1. CaWFe<sub>3</sub> (#11): ML-r2SCAN meta-GGA imaginary part of the dielectric constant due to interband transitions at 5 eV 7.02
2. BaRu<sub>2</sub>Pt<sub>2</sub>B (#123): ML-r2SCAN meta-GGA imaginary part of the dielectric constant due to interband transitions at 5 eV 7.58
3. Lu<sub>3</sub>Mg<sub>21</sub>Ag<sub>8</sub>Ge<sub>32</sub> (#156): ML-r2SCAN meta-GGA imaginary part of the dielectric constant due to interband transitions at 5 eV 7.02
4. Al3Pt (R-3m): ML-r2SCAN meta-GGA imaginary part of the dielectric constant due to interband transitions at 5 eV 7.77
5. Ni<sub>3</sub>Co<sub>4</sub>Fe<sub>2</sub> (#12): ML-r2SCAN meta-GGA imaginary part of the dielectric constant due to interband transitions at 5 eV 4.89
6. Au<sub>2</sub>CuZn<sub>3</sub>Ga<sub>3</sub> (#189): ML-r2SCAN meta-GGA imaginary part of the dielectric constant due to interband transitions at 5 eV 3.93
7. TaNi2Ru (I4/mmm): ML-r2SCAN meta-GGA imaginary part of the dielectric constant due to interband transitions at 5 eV 10.9
8. Ca<sub>5</sub>In (#123): ML-r2SCAN meta-GGA imaginary part of the dielectric constant due to interband transitions at 5 eV 3.11
9. Mo<sub>3</sub>Al<sub>4</sub>Ge<sub>2</sub> (#5): ML-r2SCAN meta-GGA imaginary part of the dielectric constant due to interband transitions at 5 eV 19.3
10. YTa5Zn2SnW2 (I-4): ML-r2SCAN meta-GGA imaginary part of the dielectric constant due to interband transitions at 5 eV 11.7
11. Mg<sub>3</sub>CaAl<sub>8</sub> (#156): ML-r2SCAN meta-GGA imaginary part of the dielectric constant due to interband transitions at 5 eV 2.55
12. SrCa<sub>3</sub>La<sub>4</sub>Zn<sub>4</sub>Ir<sub>4</sub> (#174): ML-r2SCAN meta-GGA imaginary part of the dielectric constant due to interband transitions at 5 eV 5.48
13. Zr<sub>4</sub>SiTe<sub>5</sub> (#12): ML-r2SCAN meta-GGA imaginary part of the dielectric constant due to interband transitions at 5 eV 9.3
14. V<sub>15</sub>Zn (#221): ML-r2SCAN meta-GGA imaginary part of the dielectric constant due to interband transitions at 5 eV 7.95
15. BaAg<sub>2</sub>Ga<sub>5</sub> (#71): ML-r2SCAN meta-GGA imaginary part of the dielectric constant due to interband transitions at 5 eV 4.07
16. NdCu2Zn9 (#141): ML-r2SCAN meta-GGA imaginary part of the dielectric constant due to interband transitions at 5 eV 5.50